- Sr₂Rh₄CoAs₃ [P4̄m2, #115]: ML-r2SCAN meta-GGA interband ε2 (1 eV) 33
- Ba₃GeBr₂ [Immm, #71]: ML-r2SCAN+rVV10 interband ε2 (1 eV) 6
- Rh₂MnGa [P4/mmm, #123]: ML-r2SCAN meta-GGA interband ε2 (1 eV) 27
- Ni3Pt12In [P4/mmm]: ML-r2SCAN meta-GGA interband ε2 (1 eV) 55
- NaMg₅Ge₂ [Immm, #71]: ML-r2SCAN meta-GGA interband ε2 (1 eV) 21
- TaCoRuZn [F4̄3m, #216]: ML-r2SCAN meta-GGA interband ε2 (1 eV) 34
- hafnium tritelluride (HfTe₃) [Cmcm, #63]: ML-r2SCAN+rVV10 interband ε2 (1 eV) 14
- Eu₂SnO₄ [Ama2, #40]: ML-r2SCAN meta-GGA interband ε2 (1 eV) 3.1
- W3Mo2Mn [Cmmm]: ML-r2SCAN meta-GGA interband ε2 (1 eV) 48
- Pd₇AgZn₂ [I4/mmm, #139]: ML-r2SCAN meta-GGA interband ε2 (1 eV) 38
- Co₂SiTe₃ [Pm, #6]: ML-r2SCAN meta-GGA interband ε2 (1 eV) 16
- Au₈ZnGa₂ [P1̄, #2]: ML-r2SCAN meta-GGA interband ε2 (1 eV) 48